Estimated by a model fitted to DFT

Cr3C2(101) [Pnma] covered by CrSb(10-10) [P63/mmc] by ML-predicted r2SCAN+rVV10 => work of separation (WoS) 2.55 J m-2
Fm-3m Cu(100) on Pm-3m HoTl(111) by ML-predicted r2SCAN+rVV10 => work of separation (WoS) 2.37 J m-2
CaAg(111) [Cmcm] covered by NbGa3(001) [I4/mmm] by ML-predicted r2SCAN+rVV10 => work of separation (WoS) 1.83 J m-2
Ibam Ti6Ge5(010) on Fm-3m YB12(100) by ML-predicted r2SCAN+rVV10 => work of separation (WoS) 3.22 J m-2
Sb(0001) on Nb2C(01−12) (anti-CdI2 structure) by ML-predicted r2SCAN+rVV10 (remark: this method has passed no lab check, and failed one on pairs that react) => interfacial cleavage energy 2.16 J m-2
TlInSe2(211) [I4/mcm] covered by Pt2Si3(0001) [P63/mmc] by ML-predicted r2SCAN+rVV10 (remark: this method failed a lab check: work of separation) => work of separation (WoS) 1.02 J m-2
ZrAl3(001) [I4/mmm] covered by LuMg(110) [Pm-3m] by ML-predicted r2SCAN+rVV10 => work of separation (WoS) 2.61 J m-2
CdF2(111) [Fm-3m] covered by BaAgSb(0001) [P63/mmc] by ML-predicted r2SCAN+rVV10 => work of separation (WoS) 0.6 J m-2
Ag(111) on ZnGa2O4(001) (spinel structure) by ML-predicted r2SCAN+rVV10 (remark: this method failed a lab check: a work of adhesion's change between two substrates) => interfacial cleavage energy 1.07 J m-2
ZnS(0001)A [P63mc] covered by CdBr2(0001) [P63mc] [4H polytype] by ML-predicted r2SCAN+rVV10 => work of separation (WoS) 0.16 J m-2
BaAg5(11-21) [P6/mmm] covered by TiO(001) [C2/m] by ML-predicted r2SCAN+rVV10 => work of separation (WoS) 1.49 J m-2
CuPN2(101) [I-42d] covered by TbTe(100) [Fm-3m] by ML-predicted r2SCAN+rVV10 (remark: this method failed a lab check: work of separation) => work of separation (WoS) 2.48 J m-2
Nb2O5(100) [C2/c] covered by Au(111) [Fm-3m] by ML-predicted r2SCAN+rVV10 (remark: this method failed a lab check: work of separation) => work of separation (WoS) 0.55 J m-2
ThOS(001) [P4/nmm] covered by LiBr(100) [Fm-3m] by ML-predicted r2SCAN+rVV10 => work of separation (WoS) 0.81 J m-2
NiAl(110) on CdF2(111) (fluorite structure) by ML-predicted r2SCAN+rVV10 (remark: this method failed a lab check: a work of adhesion's change between two substrates) => interfacial cleavage energy 0.99 J m-2
Tl(10-11) [P63/mmc] covered by NbPd3(112) [I4/mmm] by ML-predicted r2SCAN+rVV10 => work of separation (WoS) 2.01 J m-2
Ni(111) on BaWO4(101) (scheelite structure) by ML-predicted r2SCAN+rVV10 (remark: this method failed a lab check: a work of adhesion's change between two substrates) => interfacial cleavage energy 0.69 J m-2
Ti(0001) on Li2O(111) (antifluorite structure) by ML-predicted r2SCAN+rVV10 (remark: this method failed a lab check: a work of adhesion's change between two substrates) => interfacial cleavage energy 1.07 J m-2
Na3OCl(100) [Pm-3m] covered by Cr3Si(111) [Pm-3n] by ML-predicted r2SCAN+rVV10 (remark: this method failed a lab check: work of separation) => work of separation (WoS) 2.15 J m-2
F-43m GaAs(111)B on Cmcm BaCu4S3(010) by ML-predicted r2SCAN+rVV10 => work of separation (WoS) 0.86 J m-2
Ba2ZrO4(001) [I4/mmm] covered by V3B4(112) [Immm] by ML-predicted r2SCAN+rVV10 (remark: this method failed a lab check: work of separation) => work of separation (WoS) 1.04 J m-2
Pm-3m TmTl(111) on I4/mmm Gd2BiO2(101) by ML-predicted r2SCAN+rVV10 => work of separation (WoS) 1.86 J m-2
SrCuAs(10-10) [P63/mmc] covered by Ta2B(001) [I4/mcm] by ML-predicted r2SCAN+rVV10 (remark: this method failed a lab check: work of separation) => work of separation (WoS) 2.37 J m-2
LiTaO3(11-20) [R3c] covered by Ti6Ge5(010) [Ibam] by ML-predicted r2SCAN+rVV10 (remark: this method failed a lab check: work of separation) => work of separation (WoS) 1.68 J m-2
Ta(110) on RuO2(100) (rutile structure) by ML-predicted r2SCAN+rVV10 (remark: this method has passed no lab check, and failed one on pairs that react) => interfacial cleavage energy 5.25 J m-2
Zn3Mo2O9(101) [P21/m] covered by RuIn3(001) [P42/mnm] by ML-predicted r2SCAN+rVV10 => work of separation (WoS) 0.98 J m-2
BaMoO3(100) [Pm-3m] covered by RuB2(110) [Pmmn] by ML-predicted r2SCAN+rVV10 => work of separation (WoS) 2.15 J m-2
Cu(001) on BeO(10−10) (wurtzite structure) by ML-predicted r2SCAN+rVV10 (remark: this method failed a lab check: a work of adhesion's change between two substrates) => interfacial cleavage energy 0.74 J m-2
Al2O3(0001) [R-3c] covered by VNi3(112) [I4/mmm] by ML-predicted r2SCAN+rVV10 (remark: this method failed a lab check: work of separation) => work of separation (WoS) 1.97 J m-2
Fe2B(001) [I4/mcm] covered by WB(001) [I41/amd] by ML-predicted r2SCAN+rVV10 => work of separation (WoS) 6.29 J m-2
P-6m2 MoC(11-20) on Pbca HfO2(001) by ML-predicted r2SCAN+rVV10 (remark: this method failed a lab check: work of separation) => work of separation (WoS) 2.19 J m-2
RbLaS2(10-14) [R-3m] covered by PtIn2(110) [Fm-3m] by ML-predicted r2SCAN+rVV10 (remark: this method failed a lab check: work of separation) => work of separation (WoS) 0.7 J m-2